Estimated by a model fitted to DFT

Within ML-predicted HSE06, As on Hf's site next to B on Hf's site in HfO2 [Pca21] (remark: shallow levels aren't counted) is found to have a (5-/6-) defect level above the top of the valence band of 5.83 eV.

As on N's site next to Si on Al's site in wurtzite AlN [P63mc] was studied in ML-predicted HSE06 (remark: shallow levels aren't counted), where its (2+/+) defect level above the top of the valence band equals 0.59 eV.

The beryllium-beryllium pair (Be_Al–Be_Al) in corundum (Al2O3) was studied in ML-predicted HSE06 (remark: shallow levels aren't counted), where its (+/0) defect level above the top of the valence band equals 1 eV.

The magnesium-chlorine pair (Mg_Zr–Cl_i) in baddeleyite (ZrO2) was studied in ML-predicted HSE06 (remark: shallow levels aren't counted), where its (+/-) defect level above the top of the valence band equals 1.32 eV.